K<sub>3</sub>Mn<sub>3</sub>Zn<sub>12</sub>PSe<sub>18</sub>; ML-estimated formation enthalpy; -0.86 eV/atom